Machine-learning estimates, not calculations

| Formula | Theory | Remark | Interfacial work of separation [J/m2] |
|---|---|---|---|
| NbSe2(0001) [P63/mmc] grown on Nb3Ge(100) [Pm-3n] | ML-r2SCAN+rVV10 | - | 2.2 |
| Pd13Te3(100) [Fd-3m] grown on MgF2(100) [P42/mnm] | ML-r2SCAN+rVV10 | this method failed a lab check: work of separation | 0.5 |
| Pbcn V2C(111) on Im-3m Ta(100) | ML-r2SCAN+rVV10 | - | 4.9 |
| Cu3Al(100) [Pmmn] grown on CoPt(100) [P4/mmm] | ML-r2SCAN+rVV10 | - | 3.7 |
| Au(110) [Fm-3m] grown on Ru2B3(10-11) [P63/mmc] | ML-r2SCAN+rVV10 | - | 2.8 |
| NbRh3(100) [Pm-3m] grown on Co2AlSi2(01-11) [P-3m1] | ML-r2SCAN+rVV10 | - | 4.9 |
| C(111) [Fd-3m] grown on CsF(110) [Fm-3m] | ML-r2SCAN+rVV10 | - | 0.3 |
| Xe(111) [Fm-3m] grown on PbTi3O7(100) [P21/m] | ML-r2SCAN+rVV10 | - | 0.2 |
| Pd(001) coating on Sr-ended SrMoO3(001) | ML-r2SCAN+rVV10 | this method has passed no lab check, and failed one on pairs that react | 1.7 |
| Nb6C5(110) [C2/m] grown on Ho(10-10) [P63/mmc] | ML-r2SCAN+rVV10 | - | 3.7 |
| TiAl3(001) [I4/mmm] grown on In2Ge2O7(110) [C2/m] | ML-r2SCAN+rVV10 | this method failed a lab check: work of separation | 2.6 |
| TiAl(110) [P4/mmm] grown on ScSi(001) [Cmcm] | ML-r2SCAN+rVV10 | - | 2.4 |
| SrMg(111) [Pm-3m] grown on MnPS3(001) [C2/m] | ML-r2SCAN+rVV10 | this method failed a lab check: work of separation | 1.1 |
| GaAs(110) [F-43m] grown on Cs2PtCl6(110) [Fm-3m] | ML-r2SCAN+rVV10 | - | 0.3 |
| CuRhO2(10-14) [R-3m] grown on AgScSe2(10-10) [P-3m1] | ML-r2SCAN+rVV10 | - | 2.5 |
| HfIr3(111) [Pm-3m] grown on ScCl3(0001) [R-3] | ML-r2SCAN+rVV10 | this method failed a lab check: work of separation | 0.4 |